Surrogate-model predictions

Compound	Theory	Remark	W_sep [J/m2]
cubic SrF2(110)/half-Heusler ThNiSn(110)	estimated r²SCAN+rVV10	-	0.79
cubic CeO2(111)/monoclinic Zn2V2O7(110)	estimated r²SCAN+rVV10	-	1.22
orthorhombic AgCuS(010)/rhombohedral RbNdS2(10-11)	estimated r²SCAN+rVV10	-	0.51
rhombohedral Sb(01-15)/Cu3Au-type NbIr3(110)	estimated r²SCAN+rVV10	-	3.1
orthorhombic Pd2B(101)/hexagonal WSe2(0001)	estimated r²SCAN+rVV10	this method failed a lab check: work of separation	0.76
rhombohedral RbTmO2(0001)/orthorhombic SrZrO3(010)	estimated r²SCAN+rVV10	-	0.34
full-Heusler Co2MnGe(100)/cubic BaSnO3(100)	estimated r²SCAN+rVV10	this method failed a lab check: work of separation	2.96
B2 LiTl(111)/CsCl-type TiTc(110)	estimated r²SCAN+rVV10	-	2.1
I41/amd ThCl4(001) on Pm-3m RbGeI3(110)	estimated r²SCAN+rVV10	-	0.2
cubic TmMg(100)/tetragonal SrWO4(001)	estimated r²SCAN+rVV10	this method failed a lab check: work of separation	2.32
cubic ScSe(100)/orthorhombic Ba2In2O5(100)	estimated r²SCAN+rVV10	this method failed a lab check: work of separation	2.14
I4/mcm TiSb2(101) on Fm-3m ThGe(100)	estimated r²SCAN+rVV10	-	1.57
Pa-3 SrN2O6(100) on Fm-3m CaO(100)	estimated r²SCAN+rVV10	-	0.4
cubic Ta3Al2C(100)/rhombohedral IrF3(10-11)	estimated r²SCAN+rVV10	this method failed a lab check: work of separation	4.19
hexagonal InN(10-10)/low-temperature CrI3(0001)	estimated r²SCAN+rVV10	-	0.41
D019 Ti3Al(0001)/rhombohedral BaGeF6(01-12)	estimated r²SCAN+rVV10	this method failed a lab check: work of separation	1.33
orthorhombic ZrPtGe(001)/tetragonal TeO2(110)	estimated r²SCAN+rVV10	this method failed a lab check: work of separation	2.1
R-3m Bi(0001) on Pm-3m NbIr3(110)	estimated r²SCAN+rVV10	-	2.97
tetragonal ZrH2(112)/tetragonal Mo5Si3(100)	estimated r²SCAN+rVV10	-	3.17
Nb(110) in contact with Al2SiO5(001)	estimated r²SCAN+rVV10	this method failed a lab check: a work of adhesion's change between two substrates	1.63
CuAu-type NbIr(110)/B3 BeTe(110)	estimated r²SCAN+rVV10	this method failed a lab check: work of separation	1.97
hexagonal close-packed Os(10-10)/trigonal Zr5Te6(10-11)	estimated r²SCAN+rVV10	-	2.4
cubic TmAu(111)/orthorhombic ThSe2(101)	estimated r²SCAN+rVV10	this method failed a lab check: work of separation	1.68
orthorhombic perovskite SrNbO3(100)/hexagonal ZnO(11-20)	estimated r²SCAN+rVV10	this method failed a lab check: work of separation	2